| Formula | Space group | Theory | Static dielectric constant |
|---|---|---|---|
| Ca<sub>7</sub>Zr<sub>3</sub>N<sub>6</sub>F<sub>8</sub> | No. 55 | ML-r2SCANh | 17.3 |